Surrogate-model predictions

ML-estimated r2SCAN+rVV10 predicts that a ZrSi2(010)/MgTe(10-10) junction (remark: this method failed a lab check: work of separation) has a separation work of 1.11 J m⁻².
ML-estimated r2SCAN+rVV10 gives an Ir4Si5(001)/Ni3Ge(100) junction a separation work of 4.94 J m⁻².
ML-estimated r2SCAN+rVV10 gives a Co3O4(100)/NaBr(100) junction a separation work of 0.93 J m⁻².
ML-estimated r2SCAN+rVV10 predicts that Fd-3m TiW(110) [bcc (110)] on P6/mmm CoSn(0001) has a separation work of 5.05 J m⁻².
ML-estimated r2SCAN+rVV10 predicts that a TmAu(110)/Ag2BaSnSe4(001) junction (remark: this method failed a lab check: work of separation) has a separation work of 1.67 J m⁻².
ML-estimated r2SCAN+rVV10 gives Pt(001) on B-terminated TiB2(0001) (aluminium diboride type) (remark: this method has passed no lab check, and failed one on pairs that react) an ideal work of separation (W_sep) of 5.07 J m⁻².
ML-estimated r2SCAN+rVV10 gives a cubic ZrO2(110)/BaI2(100) junction a separation work of 0.43 J m⁻².
ML-estimated r2SCAN+rVV10 predicts that a Ta2Te3(20-1)/CaGe2O5(010) junction (remark: this method failed a lab check: work of separation) has a separation work of 0.31 J m⁻².
ML-estimated r2SCAN+rVV10 gives a Hf(0001)/Ti3B4(001) junction a separation work of 3.47 J m⁻².
ML-estimated r2SCAN+rVV10 predicts that Pnma LaRhO3(110) on Cm ScAl3N4(010) [wurtzite (11-20)] has a separation work of 2.12 J m⁻².